Surrogate-model predictions for real and hypothetical materials.

With ML-r2SCAN shifted to the HSE06 gap, we obtain for Sr2YSbO6 (P21/m) a predicted blueshift of the absorption onset from the bandgap of 0.45 eV.

With ML-r2SCAN+rVV10 shifted to the HSE06 gap, we obtain for Cs2Li2TeS (P4mm) a predicted blueshift of the absorption onset from the bandgap of 0.22 eV.

With ML-r2SCAN+rVV10 shifted to the HSE06 gap, we obtain for Bi₃Cl₄O₄Sc (Pmm2) a predicted blueshift of the absorption onset from the bandgap of 0.61 eV.

With ML-r2SCAN+rVV10 shifted to the HSE06 gap, we obtain for Cl₆CsInPb (Cc) a predicted blueshift of the absorption onset from the bandgap of 0.11 eV.

With ML-r2SCAN+rVV10 shifted to the HSE06 gap, we obtain for BiKO₆S₄ (P6/mmm) a predicted blueshift of the absorption onset from the bandgap of 0.21 eV.

Calculations on HfSnS6 (Pm) with ML-r2SCAN+rVV10 shifted to the HSE06 gap yield a predicted blueshift of the absorption onset from the bandgap of 0.37 eV.

Calculations on F₁₃FrNa₂OsRb₂Sc (P1) with ML-r2SCAN shifted to the HSE06 gap yield a predicted blueshift of the absorption onset from the bandgap of 1.68 eV.

Calculations on AlAs₃Ga₂ (I-4m2) with ML-r2SCAN+rVV10 shifted to the HSE06 gap yield a predicted blueshift of the absorption onset from the bandgap of 0.06 eV.

With ML-r2SCAN+rVV10 shifted to the HSE06 gap, we obtain for Br₂H₁₄N₁₄Sn (C2/c) a predicted blueshift of the absorption onset from the bandgap of 0.16 eV.

With ML-r2SCAN shifted to the HSE06 gap, we obtain for Ba₂Cu₂LaO₇Tl (Pmm2) a predicted blueshift of the absorption onset from the bandgap of 0.47 eV.

Calculations on BaFeMnO₆ (C2) with ML-r2SCAN+U shifted to the HSE06 gap yield a predicted blueshift of the absorption onset from the bandgap of 0.07 eV.

Calculations on Cs2PtBr6 (Fm-3m) with ML-r2SCAN+rVV10 shifted to the HSE06 gap yield a predicted blueshift of the absorption onset from the bandgap of 0.53 eV.

Calculations on C₇H₁₂Na₃N₃O₆S (P-1) with ML-r2SCAN+rVV10 shifted to the HSE06 gap yield a predicted blueshift of the absorption onset from the bandgap of 0.05 eV.

Calculations on C₁₀H₈I₂N₂OSeV (P-1) with ML-r2SCAN+rVV10 shifted to the HSE06 gap yield a predicted blueshift of the absorption onset from the bandgap of 0.14 eV.

Calculations on ordered Cs₀.₅Rb₀.₅ZnSb (P-3m1) with ML-r2SCAN+rVV10 shifted to the HSE06 gap yield a predicted blueshift of the absorption onset from the bandgap of 0.04 eV.

With ML-r2SCAN shifted to the HSE06 gap, we obtain for Na₅Se₅Tl (C2/m) a predicted blueshift of the absorption onset from the bandgap of 0.19 eV.